Machine-learning estimates, not calculations

ML-estimated r²SCAN+rVV10 gives the Sn(101) (I41/amd)/Ni2In3(0001) (P-3m1) interface a work of separation per unit area of 1.54 J/m².
ML-estimated r²SCAN+rVV10 gives the BaAg2(011) (Imma)/SrSi6N8(110) (Imm2) interface (remark: this method failed a lab check: work of separation) a work of separation per unit area of 1.8 J/m².
ML-estimated r²SCAN+rVV10 predicts that Fd-3m TiW(110) [bcc (110)] on Cmc21 Ag2GeS3(100) (remark: this method failed a lab check: work of separation) has a work of separation per unit area of 2.9 J/m².
ML-estimated r²SCAN+rVV10 gives the K(111) (Im-3m)/HoRh(111) (Pm-3m) interface a work of separation per unit area of 1.07 J/m².
ML-estimated r²SCAN+rVV10 predicts that the Rh2O3(100) (Pbcn)/CaWO4(001) (I41/a) interface has a work of separation per unit area of 2 J/m².
ML-estimated r²SCAN+rVV10 predicts that the MnPd(110) (P4/mmm)/LaH2(110) (Fm-3m) interface has a work of separation per unit area of 1.91 J/m².
ML-estimated r²SCAN+rVV10 predicts that Mo(110) on PdSi(011) (MnP structure) (remark: this method has passed no lab check, and failed one on pairs that react) has an interface separation energy of 3.78 J/m².
ML-estimated r²SCAN+rVV10 gives the MgF2(101) (P42/mnm)/BaI2(001) (Pnma) interface a work of separation per unit area of 0.44 J/m².
ML-estimated r²SCAN+rVV10 predicts that the ZnSe(110) (F-43m)/HgCdTe2(100) (P-4m2) [zincblende (110)] interface has a work of separation per unit area of 0.23 J/m².
ML-estimated r²SCAN+rVV10 gives the FeAl3Si2(110) (Pbcn)/YNiSb(100) (F-43m) interface (remark: this method failed a lab check: work of separation) a work of separation per unit area of 2.33 J/m².
ML-estimated r²SCAN+rVV10 predicts that the TiGe2(010) (Fddd)/Mg2Si(111) (Fm-3m) interface (remark: this method failed a lab check: work of separation) has a work of separation per unit area of 1.03 J/m².
ML-estimated r²SCAN+rVV10 predicts that the PbClF(001) (P4/nmm)/KNO3(11-20) (R3m) interface has a work of separation per unit area of 0.3 J/m².
ML-estimated r²SCAN+rVV10 gives Imma Zn2SnO4(100) [spinel (110)] on F-43m HfPdSn(110) a work of separation per unit area of 2.62 J/m².
ML-estimated r²SCAN+rVV10 gives the BaS3(100) (P-421m)/AlAs(111)A (F-43m) interface a work of separation per unit area of 1.35 J/m².
ML-estimated r²SCAN+rVV10 gives P63/mmc Hf(10-11) on P-3m1 Sc2C(0001) a work of separation per unit area of 2.84 J/m².
ML-estimated r²SCAN+rVV10 gives the YPt3(100) (Pm-3m)/ScAl3(111) (Pm-3m) interface a work of separation per unit area of 4.47 J/m².
ML-estimated r²SCAN+rVV10 predicts that the ZrN(100) (Fm-3m)/RbAlF4(001) (P4/mbm) interface (remark: this method failed a lab check: work of separation) has a work of separation per unit area of 0.18 J/m².
ML-estimated r²SCAN+rVV10 predicts that the YOF(0001) (R-3m)/ZnS(0001)B (P63mc) interface has a work of separation per unit area of 0.41 J/m².
ML-estimated r²SCAN+rVV10 gives P42/mnm SnO2(101) on P-31m BaSb2O6(11-20) a work of separation per unit area of 1.47 J/m².
ML-estimated r²SCAN+rVV10 gives I4/mcm Mo2B(211) on P4/nmm BiOI(001) (remark: this method failed a lab check: work of separation) a work of separation per unit area of 0.75 J/m².
ML-estimated r²SCAN+rVV10 predicts that the RbTbS2(0001) (R-3m)/BaSnO3(100) (Pm-3m) interface has a work of separation per unit area of 0.48 J/m².
ML-estimated r²SCAN+rVV10 predicts that a film of Tl(0001) on baddeleyite-type HfO2(−111) (remark: this method failed a lab check: a work of adhesion's change between two substrates) has an interface separation energy of 0.54 J/m².
ML-estimated r²SCAN+rVV10 gives the V2C(110) (Pbcn)/ScB12(110) (Fm-3m) interface a work of separation per unit area of 6.65 J/m².
ML-estimated r²SCAN+rVV10 predicts that Sc(0001) on ReB2(10−10) (rhenium diboride structure) (remark: this method has passed no lab check, and failed one on pairs that react) has an interface separation energy of 5 J/m².
ML-estimated r²SCAN+rVV10 gives the GdVO4(110) (I41/amd)/BeSe(100) (F-43m) interface a work of separation per unit area of 0.95 J/m².
ML-estimated r²SCAN+rVV10 predicts that the LaRu2(100) (Fd-3m)/Nb4AlC3(0001) (P63/mmc) interface has a work of separation per unit area of 3.9 J/m².
ML-estimated r²SCAN+rVV10 predicts that the TaBO4(110) (I41/amd)/LiTa3O8(010) (C2/c) interface has a work of separation per unit area of 0.93 J/m².
ML-estimated r²SCAN+rVV10 predicts that the NbAs2(20-1) (C2/m)/RbLuS2(0001) (R-3m) interface (remark: this method failed a lab check: work of separation) has a work of separation per unit area of 0.4 J/m².
ML-estimated r²SCAN+rVV10 gives the LuMg(100) (Pm-3m)/ZrO2(110) (Fm-3m) interface (remark: this method failed a lab check: work of separation) a work of separation per unit area of 2.1 J/m².
ML-estimated r²SCAN+rVV10 gives the Ti9Se2(010) (Pbam)/CaMg2N2(10-11) (P-3m1) interface (remark: this method failed a lab check: work of separation) a work of separation per unit area of 1.65 J/m².
ML-estimated r²SCAN+rVV10 predicts that the Gd2BiO2(101) (I4/mmm)/CaGe2O5(010) (P-1) interface (remark: this method failed a lab check: work of separation) has a work of separation per unit area of 1.12 J/m².
ML-estimated r²SCAN+rVV10 gives the Ir(100) (Fm-3m)/TmIn3(110) (Pm-3m) interface a work of separation per unit area of 3.97 J/m².